Surrogate-model predictions

According to ML-estimated r2SCAN+rVV10, Pm-3m LaPd3(100) on P21/m MoTe2(001) has a work of separation of 1.36 J/m².
At the ML-estimated r2SCAN+rVV10 level, Fm-3m Xe(110) on Aea2 Si2CN4(100) shows a work of separation of 0.19 J/m².
According to ML-estimated r2SCAN+rVV10, post-perovskite CaPtO3(010) with an orthorhombic InGaN2(100) [wurtzite (11-20)] overlayer has a work of separation of 1.42 J/m².
At the ML-estimated r2SCAN+rVV10 level, orthorhombic ScGe(010) with a tetragonal Ti2N(110) overlayer shows a work of separation of 2.55 J/m².
According to ML-estimated r2SCAN+rVV10, tetragonal TaO2(100) with a B2 HoRh(110) overlayer has a work of separation of 2.04 J/m².
According to ML-estimated r2SCAN+rVV10, hexagonal PtSb(10-10) with an orthorhombic ScGe2(010) overlayer has a work of separation of 1.69 J/m².
At the ML-estimated r2SCAN+rVV10 level, cubic ScNiSb(110) with an α-Ta(110) overlayer (remark: this method failed a lab check: work of separation) shows a work of separation of 3.06 J/m².
According to ML-estimated r2SCAN+rVV10, P63/mmc Ti(0001) on I4/m Ti4O5(101) has a work of separation of 4.03 J/m².
According to ML-estimated r2SCAN+rVV10, Pnma TiSi(110) on P-3m1 TiSe2(0001) has a work of separation of 0.89 J/m².
According to ML-estimated r2SCAN+rVV10, cubic ErSb(100) with a TiSi2(010) (Cmcm) overlayer has a work of separation of 1.84 J/m².
According to ML-estimated r2SCAN+rVV10, I4/mcm Ni2B(110) on I4/mmm NbPd3(101) has a work of separation of 5.18 J/m².
At the ML-estimated r2SCAN+rVV10 level, Pm-3m TaIr3(110) on Pm-3m ZrIr3(111) shows a work of separation of 4.87 J/m².
At the ML-estimated r2SCAN+rVV10 level, Fm-3m Pd(110) on P63mc ZnS(0001)B (remark: this method failed a lab check: work of separation) shows a work of separation of 1.69 J/m².
According to ML-estimated r2SCAN+rVV10, tetragonal Zr2Ni(101) with an α-Ta(100) overlayer has a work of separation of 3.96 J/m².
According to ML-estimated r2SCAN+rVV10, Bi(0001) on SrO(110) (rock salt structure) (remark: this method failed a lab check: a work of adhesion's change between two substrates) has a work of separation of 0.62 J/m².
At the ML-estimated r2SCAN+rVV10 level, I4/mmm Pt2Si(112) on Pnma NiSi(001) shows a work of separation of 2.86 J/m².
At the ML-estimated r2SCAN+rVV10 level, B-ended W2B(001) (CuAl2 type) with an Ir(111) overlayer (remark: this method has passed no lab check, and failed one on pairs that react) shows a work of separation of 4.67 J/m².
At the ML-estimated r2SCAN+rVV10 level, hexagonal NdGa2(0001) with a cubic ScPd3(111) overlayer shows a work of separation of 3.01 J/m².
According to ML-estimated r2SCAN+rVV10, SrF2(111) (fluorite type) with a Co(0001) overlayer (remark: this method failed a lab check: a work of adhesion's change between two substrates) has a work of separation of 0.47 J/m².
At the ML-estimated r2SCAN+rVV10 level, Mo2B(101) (CuAl2 type) with a Pd(001) overlayer (remark: this method has passed no lab check, and failed one on pairs that react) shows a work of separation of 4.82 J/m².
According to ML-estimated r2SCAN+rVV10, P213 CoSi(110) on P42/ncm AuI(001) (remark: this method failed a lab check: work of separation) has a work of separation of 0.4 J/m².
According to ML-estimated r2SCAN+rVV10, trigonal Sm2O2S(0001) with a hexagonal Ta3AlC2(0001) overlayer (remark: this method failed a lab check: work of separation) has a work of separation of 2.66 J/m².
According to ML-estimated r2SCAN+rVV10, cubic CoSi2(110) with a bcc V(111) overlayer has a work of separation of 4.58 J/m².
According to ML-estimated r2SCAN+rVV10, hexagonal ScAl3C3(10-12) with a marcasite-type OsSb2(010) overlayer has a work of separation of 1.78 J/m².